These calculated values have been blurred a little, so none is exact

When a vacant Ga site paired with the O_As substitutional defect at nearest-neighbour distance in zinc-blende GaAs [F-43m] is calculated with approximate HSE06, the transition level above valence band (-1/-2) is 0.6 eV.
When the nearest-neighbour configuration of a vacant B site and Si at a site normally held by As in cubic BAs [F-43m] is calculated with approximate HSE06, the (-1/-2) level measured from the valence band maximum is 1.17 eV.
We ran approximate HSE06 on the nearest-neighbour configuration of the Ba-on-Hf substitution and substitutional S on the O site in monoclinic HfO2 (remark: Ba_Hf–S_O(+4) may not be converged) and found that its +4/+2 ionization level above the VBM is 1.68 eV.
When a complex of a vacant N site and a single O atom replacing N at nearest-neighbour separation in cubic BN is calculated with approximate HSE06 (remark: O_N–v_N(-2) can rearrange into a lower defect; O_N–v_N(-2) has rearranged away from the named sites; O_N–v_N can rearrange into a lower defect; at or just beyond a band edge in HSE06), the transition level for 0/-2 relative to the VBM is 6.04 eV.
When the As-on-N substitution as a nearest neighbour of substitutional C on the N site in wurtzite GaN is calculated with approximate HSE06, the (0/-1) level measured from the valence band maximum is 1.7 eV.
When N on O's site next to a vacancy of O in cubic Y2O3 [Ia-3] is calculated with approximate HSE06 (remark: N_O–v_O(+6) has rearranged away from the named sites; N_O–v_O(+6) may not be converged; N_O–v_O(+5) may not be converged), the transition level above valence band (+6/+5) is 0.15 eV.
When the S_O-Cu_i complex in α-quartz SiO2 [P3221] is calculated with approximate HSE06 (remark: the host may rearrange around S_O–Cu_i(-1)), the +1/-1 level relative to the VBM is 5.81 eV.
When the La_Zr-La_Zr complex in zircon, ZrSiO4 is calculated with approximate HSE06, the energy of the +2/0 transition above the valence band top is 0.08 eV.
We ran approximate HSE06 on C on O's site next to Nb on Zr's site in monoclinic ZrO2 [P21/c] and found that its thermodynamic charge transition level (-1/-2) from the valence band is 5.04 eV.
When Si occupying one Hf site paired with substitutional Si on the Hf site at nearest-neighbour distance in hafnon, HfSiO4 is calculated with approximate HSE06, the thermodynamic charge transition level (+2/+1) from the valence band is 1.01 eV.
We ran approximate HSE06 on the Si-on-Hf substitution and the O_i defect side by side in HfZrO4 [Pc] (an ordered alloy) (remark: some electrons of Si_Hf–O_i(-4) may be the host's own; Si_Hf–O_i(-4) may not be converged) and found that its -2/-4 charge-state transition energy above the VBM is 5.21 eV.
We ran approximate HSE06 on an Al atom occupying a Ga site next to a F atom at an interstitial site in crystalline InGaZnO4, with Ga and Zn ordered in rows (remark: Al_Ga–F_i can rearrange into a lower defect) and found that its transition level above valence band (0/-1) is 1.47 eV.
We ran approximate HSE06 on Li on Zn's site next to Li on Zn's site in zinc-blende ZnSe [F-43m] and found that its (0/-2) level measured from the valence band maximum is 0.74 eV.
We ran approximate HSE06 on the first-neighbour pair formed by the C-on-Si substitution and interstitial H in β-Si3N4 [P63/m] and found that its position of the -1/-3 level above the VBM is 4.96 eV.
When a complex of the H interstitial and a single Ge atom replacing Ga at nearest-neighbour separation in β-Ga2O3 is calculated with approximate HSE06, the transition level above valence band (+2/0) is 3.91 eV.
When the P_Si-V_Ge pair in zinc-blende SiGe [F-43m] (an ordered alloy) is calculated with approximate HSE06 (remark: P_Si–v_Ge(-1) can rearrange into a lower defect; P_Si–v_Ge(-2) can rearrange into a lower defect), the -1/-2 level relative to the VBM is 0.9 eV.
We ran approximate HSE06 on a Ge atom occupying an Al site paired with La replacing an Al atom in α-Al2O3 [R-3c] and found that its position of the +3/+2 level above the VBM is 0.08 eV.
When Hf on Al's site next to Hf on Al's site in wurtzite AlN is calculated with approximate HSE06, the +1/0 thermodynamic level (from VBM) is 4.92 eV.
When Be occupying one C site directly beside P occupying one C site in diamond is calculated with approximate HSE06, the transition level above valence band (0/-1) is 1.73 eV.
We ran approximate HSE06 on a V_Mo vacancy beside titanium on the molybdenum site in 2H-MoS2 and found that its E(0/-1) − E_VBM is 0.23 eV.
We ran approximate HSE06 on Y on Ca's site next to a vacancy of Ca in alpha-CaF2 and found that its thermodynamic charge transition level (0/-1) from the valence band is 1.99 eV.
When the Si_Ga-V_P complex in zinc-blende GaP is calculated with approximate HSE06 (remark: Si_Ga–v_P can rearrange into a lower defect), the transition level above valence band (0/-1) is 2.09 eV.
When a single Na interstitial with a single Pt atom replacing Si as its nearest neighbour in diamond cubic Si [Fd-3m] is calculated with approximate HSE06, the (+2/+1) level measured from the valence band maximum is -0.06 eV.
When the O_N-V_N pair in sinoite (Si2N2O) is calculated with approximate HSE06 (remark: O_N–v_N(-4) may not be converged; at or just beyond a band edge in HSE06), the thermodynamic -2/-4 level above the valence band is 6.43 eV.
When the H_i defect in the first coordination shell of Cl substituting for C in 4H-SiC [P63mc] is calculated with approximate HSE06, the transition level above valence band (+1/0) is 2.68 eV.